These calculated values have been blurred a little, so none is exact

{"compound": "Hf0.5Zr0.5O2 in hafnia's polar orthorhombic form, with Hf and Zr in alternate (001) planes", "system": "La on Hf's site next to Y on Hf's site", "method": "approximate HSE06", "transition level above valence band (0/-2) [eV]": 0.83}
{"compound": "wurtzite GaN", "system": "phosphorus at a nitrogen site paired with substitutional phosphorus on the nitrogen sublattice", "method": "approximate HSE06", "transition level above valence band (+2/0) [eV]": 0.73}
{"compound": "diamond cubic Si", "space_group": "Fd-3m", "system": "Zn at a Si site paired with a Li_i interstitial", "method": "approximate HSE06", "pair binding energy (Zn_Si(-1) + Li_i(+1) → Zn_Si–Li_i(0)) [eV]": 0.92}
{"compound": "SiC", "space_group": "P63mc", "system": "interstitial Cu diffusion, 4H, charge +1", "method": "approximate HSE06", "rate-limiting migration barrier (in all three dimensions) [eV]": 1.14}
{"compound": "monoclinic ZrO2", "space_group": "P21/c", "system": "nearest-neighbor pair of a C_O substitution and C replacing an O atom", "method": "approximate HSE06", "remark": "a level of C_O–C_O may be missing", "fixed-charge binding energy for C_O(-2) + C_O(+2) → C_O–C_O(0) [eV]": 4.76}
{"compound": "wurtzite AlN", "system": "+1 state of diffusing Mn interstitials", "method": "approximate r2SCAN", "remark": "The lowest form's or the saddle's largest moves, in the smaller cell and then in HSE06, add up to over 0.8 Å, so HSE06's value is less sure; At the highest saddle the closed shell isn't the lowest electronic state; If the spin changes on the way, to 4 unpaired electrons, the barrier in r2SCAN could be as low as 0.92 eV; If the spin changes on the way, to 4 unpaired electrons, the barrier in HSE06 could be as low as 0.72 eV; If the spin changes on the way, to 2 unpaired electrons, the barrier in r2SCAN in the smaller cell could be as low as 1.69 eV", "long-range migration barrier (within the (0 0 1) plane) [eV]": 3.31}
{"compound": "m-HfO2", "system": "Ca on Hf's site next to N on O's site", "method": "approximate HSE06", "transition level above valence band (+2/+1) [eV]": 2.13}